ML-HSE gives Li10Se4O (R-3m) a predicted band gap of 3.9 eV.

ML-PBE0 gives B4O8Te (C2/c, No. 15) a predicted band gap of 6.2 eV.